Learned estimates of DFT results for known or invented materials:

Interstitial H in K8Ti4Te8Se3S (P21/c) was studied in an ML model of the study of a defect (r2SCAN+rVV10, against HSE06's band edges) (remark: further charges may be stable), where its defect formation energy for a midgap Fermi level, minimized over the allowed atomic chemical potentials equals 1.42 eV.
Within ML-DFT-HSE06, NiIn2O4 (I41/amd) is found to have a high-frequency relative permittivity of 4.04.
Within ML-r2SCAN+rVV10, a-Zr28.9Al10.7O33.9N26.6 (remark: a learned potential made the glass) is found to have an elastic modulus of 152 GPa.
a-Al19.7Ga19.2Sc2.1Ti1.7O41.8N15.5 was studied in an ML model of a learned potential, where its mass density equals 3.73 g/cc.
Within ML-r2SCAN and HSE06, RbFe2S3 (Cmcm) is found to have a high-frequency relative permittivity of 5.14.
CaZr4Ni5P3 (F222, no. 22) was studied in ML-DFT-HSE06, where its estimated band gap equals 0.00 eV.
Hf2Ni3 (I4/mmm, no. 139) was studied in ML-DFT-r2SCAN, where its plasma frequency ω_p equals 4.07 eV.
The (1 1 1) surface of Ta3V2CrC (Fd-3m, no. 227) was studied in an ML model of the study of adsorption in HSE06+D4 (starting from r2SCAN's structures), where its O* adsorption energy ΔE_ads (hybrid DFT, HSE06+D4) equals -3.27 eV.